Predictions of a model fitted to DFT.

## orthorhombic Co₂Si(100)/brownmillerite Ba₂In₂O₅(100) stack
ML-r2SCAN+rVV10 results
remark: this method failed a lab check
interface separation energy: 2.9 J m-2

## hexagonal Cd(0001)/cubic AlSb(110) stack
ML-r2SCAN+rVV10 results
remark: this method failed a lab check
interface separation energy: 0.6 J m-2

## hexagonal Be(0001)/hexagonal LaZn₅(0001) stack
ML-r2SCAN+rVV10 results
remark: this method failed a lab check
interface separation energy: 2.8 J m-2

## orthorhombic CoGe₂(201)/tetragonal CuAlSe₂(101) stack
ML-r2SCAN+rVV10 results
remark: this method failed a lab check
interface separation energy: 1.0 J m-2

## I41/amd Mo2N(001) on C2/m As2Te3(100)
ML-r2SCAN+rVV10 results
remark: this method failed a lab check
interface separation energy: 1.8 J m-2

## F-43m SiC(111)B on P63/mmc Pt2B(0001)
ML-r2SCAN+rVV10 results
remark: this method failed a lab check
interface separation energy: 3.9 J m-2

## cubic NaBr(110)/cubic TiC(100) stack
ML-r2SCAN+rVV10 results
remark: this method failed a lab check
interface separation energy: 0.4 J m-2

## R-3c AlF3(10-14) on P21/c HfO2(10-1)
ML-r2SCAN+rVV10 results
remark: this method failed a lab check
interface separation energy: 1.8 J m-2

## cubic CeO₂(110)/rock-salt TbN(100) stack
ML-r2SCAN+rVV10 results
remark: this method failed a lab check
interface separation energy: 1.5 J m-2

## tetragonal CaHI(001)/delafossite PtCoO₂(01-12) stack
ML-r2SCAN+rVV10 results
remark: this method failed a lab check
interface separation energy: 0.4 J m-2

## wurtz-stannite Cu₂HgSiSe₄(110)/cubic InP(111)A stack, lattice match 3
ML-r2SCAN+rVV10 results
remark: this method failed a lab check
interface separation energy: 0.7 J m-2

## B1 NaI(100)/orthorhombic PdSe₂(001) stack
ML-r2SCAN+rVV10 results
remark: this method failed a lab check
interface separation energy: 0.3 J m-2

## tetragonal YB₄(110)/β-WP₂(111) stack
ML-r2SCAN+rVV10 results
remark: this method failed a lab check
interface separation energy: 3.0 J m-2

## P21/m ZrSe3(001) on P63mc PbI2(0001) [4H polytype]
ML-r2SCAN+rVV10 results
remark: this method failed a lab check
interface separation energy: 0.2 J m-2

## hexagonal Zr₅Al₃C(10-10)/cubic SrO(100) stack
ML-r2SCAN+rVV10 results
remark: this method failed a lab check
interface separation energy: 1.1 J m-2

## P-421m BaSe3(001) on R-3c AlF3(01-12)
ML-r2SCAN+rVV10 results
remark: this method failed a lab check
interface separation energy: 0.5 J m-2

## Fm-3m VN(100) on Fm-3m HfO2(110)
ML-r2SCAN+rVV10 results
remark: this method failed a lab check
interface separation energy: 1.5 J m-2

## Pnma SrCaSi(001) on I-42d CuAlS2(110), fit 2
ML-r2SCAN+rVV10 results
remark: this method failed a lab check
interface separation energy: 1.2 J m-2

## monoclinic SrBi₂O₄(100)/trigonal La₂O₃(01-11) stack, lattice match 2
ML-r2SCAN+rVV10 results
remark: this method failed a lab check
interface separation energy: 0.4 J m-2

## cubic FeCo(110)/cubic CuI(110) stack
ML-r2SCAN+rVV10 results
remark: this method failed a lab check
interface separation energy: 1.4 J m-2

## orthorhombic ThSe₂(001)/rhombohedral Cs₂O(0001) stack
ML-r2SCAN+rVV10 results
remark: this method failed a lab check
interface separation energy: 0.4 J m-2

## Fm-3m Au(111) on P4/nmm LaOF(100)
ML-r2SCAN+rVV10 results
remark: this method failed a lab check
interface separation energy: 0.7 J m-2

## cubic KZnF₃(110)/cubic Ca₃SnO(110) stack
ML-r2SCAN+rVV10 results
remark: this method failed a lab check
interface separation energy: 1.2 J m-2

## fcc Pt(100)/anti-ThCr2Si2-type Gd₂BiO₂(001) stack
ML-r2SCAN+rVV10 results
remark: this method failed a lab check
interface separation energy: 4.3 J m-2

## rhombohedral RbHoSe₂(10-14)/orthorhombic Ir₂Si(100) stack, lattice match 3
ML-r2SCAN+rVV10 results
remark: this method failed a lab check
interface separation energy: 1.8 J m-2

## Immm K2PtS2(001) on F-43m InP(110)
ML-r2SCAN+rVV10 results
remark: this method failed a lab check
interface separation energy: 0.3 J m-2

## monoclinic Ta₂Te₃(20-1)/trigonal Se(10-10) stack
ML-r2SCAN+rVV10 results
remark: this method failed a lab check
interface separation energy: 0.2 J m-2

## cubic LiI(110)/tetragonal YSi₂(001) stack
ML-r2SCAN+rVV10 results
remark: this method failed a lab check
interface separation energy: 0.4 J m-2

## orthorhombic NiSi(001)/tetragonal TeO₂(110) stack
ML-r2SCAN+rVV10 results
remark: this method failed a lab check
interface separation energy: 2.0 J m-2

## trigonal MgBe₂N₂(0001)/monoclinic As₂Te₃(001) stack
ML-r2SCAN+rVV10 results
remark: this method failed a lab check
interface separation energy: 0.4 J m-2

## β-W(110)/L12 VIr₃(111) stack
ML-r2SCAN+rVV10 results
remark: this method failed a lab check
interface separation energy: 5.9 J m-2

## TaN(11-20) [P-6m2]/orthorhombic Na₂PtO₂(010) stack
ML-r2SCAN+rVV10 results
remark: this method failed a lab check
interface separation energy: 2.3 J m-2